Neural-network predictions for real and hypothetical materials (not calculations)

We ran ML-r2SCAN on tetragonal Mg₃Ti₆Zn₃₀Fe [No. 123] and found that its maximum spin moment within an atomic sphere is 2.52 μ_B.